Surrogate-model predictions for possibly hypothetical materials (not first-principles results):

ML-r2SCAN+U run on NiNbF6 (P-1) finished: T_MFA = 24 K
ML-DFT (r2SCAN) run on hexagonal LiLaO2 (P6_3/mmc) finished: Debye temperature = 367 K
ML-DFT (r2SCAN) run on trigonal HfMn4Pt (P-3m1) finished: modulus of elasticity in tension = 172 GPa
ML-r2SCAN with spin–orbit coupling run on orthorhombic La2HfO5 (Cmc2_1) finished: magnitude of the valence-band spin splitting = 13.8 meV
ML-DFT (r2SCAN) run on Li2CrTiSe4 (P2/m) finished: saturation magnetic polarisation Js = 0.29 T
ML-r2SCAN+U run on triclinic Ac2ZnNi7O12 (P-1) finished: E(lowest non-FM order) − E(FM) = -31 meV per magnetic atom
ML-DFT (r2SCAN) run on rhombohedral Ca3Cu2In7 (R-3m) finished: optical absorption per unit volume of a small spherical particle in water between 400 and 700 nm = 16 μm²/μm³
ML-DFT (r2SCAN) run on hexagonal ThMn6Zn2Ag4 (P6/mmm) finished: total magnetic moment per atom = 0.00 μB per atom